Estimated by a model fitted to DFT

At the ML-estimated DFT-HSE06 level, the Va$_{\mathrm{Hf}}$–Va$_{\mathrm{Hf}}$ center in m-HfO$_2$ (remark: shallow levels aren't counted) shows a (2-/0) defect level above the top of the valence band of 1.73 eV.

According to ML-estimated DFT-HSE06, the Sn$_{\mathrm{Al}}$–O$_{\mathrm{N}}$ center in wurtzite AlN (P6$_3$mc) (remark: shallow levels aren't counted) has a (2-/0) defect level above the top of the valence band of 5.26 eV.

According to surrogate DFT-HSE06, the Si$_{\mathrm{La}}$–S$_{\mathrm{O}}$ center in hexagonal La$_2$O$_3$ (remark: shallow levels aren't counted) has a (+/3+) defect level above the top of the valence band of 1.97 eV.